## triclinic CoSn2Si2 (P1)
ML-GGA-PBEsol results
shear modulus: 43.9 GPa

## rhombohedral PbNd3CaSb3O14 (R-3m)
ML-r²SCAN results
shear modulus: 84 GPa

## rhombohedral Sc2TeS2 (R3m)
ML-r2SCAN+rVV10 results
shear modulus: 23.0 GPa

## Ca2Zn3Al (Cm)
ML-r²SCAN results
shear modulus: 33.3 GPa

## orthorhombic Li2HfTi3Tc3O13 (P2_12_12_1)
ML-r2SCAN+U results
shear modulus: 74 GPa

## W2BeB (Amm2)
ML-GGA-PBEsol results
shear modulus: 209 GPa

## tetragonal CsSr2Pd2Nb15 (I-4)
ML-r²SCAN results
shear modulus: 22.0 GPa

## rhombohedral ZnIn2TiO6 (R3)
ML-r²SCAN results
shear modulus: 60 GPa